Rough figures, taken from calculations and perturbed at random

approximate hybrid DFT (HSE06) predicts that Ga on Zr's site next to Y on Zr's site in monoclinic ZrO2 (P21/c) (remark: the host may rearrange around Ga_Zr–Y_Zr(0)) has a (0/2−) defect level above the top of the valence band of 1.02 eV. approximate hybrid DFT (HSE06) gives As_Si–N_i in diamond cubic Si a (2+/0) defect level above the top of the valence band of 0.02 eV. approximate hybrid DFT (HSE06) predicts that B_N–C_N in h-BN (P63/mmc, #194) (remark: B_N–C_N(-3) may not be converged) has a (2−/3−) defect level above the top of the valence band of 6 eV. approximate hybrid DFT (HSE06) predicts that Sc on Si's site next to Sc on Si's site in 4H-SiC (P63mc) (remark: at or just beyond a band edge in HSE06) has a (+/0) defect level above the top of the valence band of 0.19 eV. approximate hybrid DFT (HSE06) predicts that Sc_Hf–Si_Hf in ZrHfO4 (Pc, #7) (an ordered alloy) (remark: the host may rearrange around Sc_Hf–Si_Hf(+1)) has a (+/0) defect level above the top of the valence band of 0.28 eV. approximate hybrid DFT (HSE06) predicts that C_N–C_Si in β-Si3N4 (P63/m, #176) has a (2+/+) defect level above the top of the valence band of -0.01 eV. approximate hybrid DFT (HSE06) gives Zr_Si–V_Si in quartz (SiO2) (P3221, #154) (remark: Zr_Si–v_Si can rearrange into a lower defect) a (0/−) defect level above the top of the valence band of 2.61 eV. approximate hybrid DFT (HSE06) predicts that S_O–V_Zn in wurtzite ZnO (remark: S_O–v_Zn can rearrange into a lower defect) has a (0/2−) defect level above the top of the valence band of 1.63 eV. approximate hybrid DFT (HSE06) predicts that Al_In–Mg_In in bixbyite In2O3 (Ia-3, #206) (remark: the host may rearrange around Al_In–Mg_In(+1); the host may rearrange around Al_In–Mg_In(+2)) has a (2+/+) defect level above the top of the valence band of 0.11 eV. approximate hybrid DFT (HSE06) predicts that Fe_Ga–Hf_Ga in beta-Ga2O3 has a (+/0) defect level above the top of the valence band of 3.23 eV. approximate hybrid DFT (HSE06) gives C_O–Ge_Al in α-Al2O3 (remark: C_O–Ge_Al(+3) has rearranged away from the named sites) a (3+/+) defect level above the top of the valence band of 2.63 eV. approximate hybrid DFT (HSE06) gives Si on Ge's site next to interstitial F in diamond-cubic Ge (Fd-3m) a (+/−) defect level above the top of the valence band of 0.28 eV.